| crystal | symmetry | case | method | energy of formation [eV] |
|---|---|---|---|---|
| LiIrAsP | P63mc | neutral As vacancy, As-rich | ML-r2SCAN | 2.1 |
| ZnMgPN3 | Cc, No. 9 | neutral N vacancy defect (Vac_N), in the nitrogen-rich limit | ML-r2SCAN | 4.1 |
| AcDy2Te | I4_1/amd, No. 141 | neutral Te vacancy defect (Vac_Te), in the tellurium-rich limit | ML-r2SCAN+rVV10 | 4.7 |
| Cu3Ni | Pm-3m, No. 221 | neutral Cu vacancy defect (Vac_Cu), in the copper-rich limit | ML-r2SCAN | 1.4 |
| Ga8Lu7CuSr15KO48 | R3m, No. 160 | neutral O vacancy defect (Vac_O), in the oxygen-rich limit | ML-r2SCAN | -0.1 |
| CoIr2S5 | P63/mmc | neutral Ir vacancy, Ir-rich | ML-r2SCAN+rVV10 | 2.7 |
| Ru2Ta3 | Cmmm, No. 65 | neutral Ru vacancy defect (Vac_Ru), in the ruthenium-rich limit | ML-r2SCAN | 2.2 |
| Hf4TaN4 | I4/m | neutral N vacancy, N-rich | ML-r2SCAN | 3.8 |
| Bi2Y2As2Se3 | P-3m1, No. 164 | neutral As vacancy defect (Vac_As), in the arsenic-rich limit | ML-r2SCAN | 2.3 |
| PdIn3 | Pnma | neutral In vacancy, In-rich | ML-r2SCAN | 0.6 |
| InGeSe3 | P-31m, No. 162 | neutral Se vacancy defect (Vac_Se), in the selenium-rich limit | ML-r2SCAN+rVV10 | 1.7 |
| AlSc6B8O3 | P-3m1, No. 164 | neutral O vacancy defect (Vac_O), in the oxygen-rich limit | ML-r2SCAN | 6.3 |
| InTl3S2 | P31m, No. 157 | neutral S vacancy defect (Vac_S), in the sulfur-rich limit | ML-r2SCAN+rVV10 | 2.2 |
| ordered Mg0.75Cd0.25S | Imm2, No. 44 | neutral S vacancy defect (Vac_S), in the sulfur-rich limit | ML-r2SCAN+rVV10 | 3.7 |
| Pt5Cu6Zn | I4/m | neutral Zn vacancy, Zn-rich | ML-r2SCAN | 2.2 |
| AgScSe2 | I-42d | neutral Ag vacancy, Ag-rich | ML-r2SCAN+rVV10 | 1.1 |
| In4Ti2Y | I4/mmm, No. 139 | neutral Ti vacancy defect (Vac_Ti), in the titanium-rich limit | ML-r2SCAN | 1.5 |
| Mo4Hf12N15 | P4/mmm, No. 123 | neutral N vacancy defect (Vac_N), in the nitrogen-rich limit | ML-r2SCAN | 0.7 |
| AlW3Mo6N2 | C2, No. 5 | neutral N vacancy defect (Vac_N), in the nitrogen-rich limit | ML-r2SCAN | 1.6 |
| Ag3SbSe3 | R-3, No. 148 | neutral Se vacancy defect (Vac_Se), in the selenium-rich limit | ML-r2SCAN+rVV10 | 1.6 |
| W2Th2P3 | C2/m, No. 12 | neutral P vacancy defect (Vac_P), in the phosphorus-rich limit | ML-r2SCAN | 3.6 |
| MoZn3N6 | Pmc2_1, No. 26 | neutral N vacancy defect (Vac_N), in the nitrogen-rich limit | ML-r2SCAN | 0.6 |
| Bi2AuBa | Cmcm, No. 63 | neutral Ba vacancy defect (Vac_Ba), in the barium-rich limit | ML-r2SCAN | 3.5 |
| Cs10Si4Te3 | R3m, No. 160 | neutral Si vacancy defect (Vac_Si), in the silicon-rich limit | ML-r2SCAN | 0.9 |
| GeIr4Sn6 | I-42m, No. 121 | neutral Ir vacancy defect (Vac_Ir), in the iridium-rich limit | ML-r2SCAN | 1.5 |
| Pd3CaS4 | Pm-3n, No. 223 | neutral S vacancy defect (Vac_S), in the sulfur-rich limit | ML-r2SCAN | 2.6 |
| Ta3PO10 | P1, No. 1 | neutral O vacancy defect (Vac_O), in the oxygen-rich limit | ML-r2SCAN | 4.2 |
| K3AgSn | R3m | neutral Sn vacancy, Sn-rich | ML-r2SCAN+rVV10 | 2.1 |
| InSc3S6 | R3, No. 146 | neutral S vacancy defect (Vac_S), in the sulfur-rich limit | ML-r2SCAN | 3.0 |
| gallium trifluoride (GaF3) | Pm-3m, No. 221 | neutral F vacancy defect (Vac_F), in the fluorine-rich limit | ML-r2SCAN | 5.6 |
| Sc4NiCu2Ag | P63/mmc | neutral Ag vacancy, Ag-rich | ML-r2SCAN | 1.1 |
| Zn2MgN2 | P-3m1, No. 164 | neutral N vacancy defect (Vac_N), in the nitrogen-rich limit | ML-r2SCAN | 1.1 |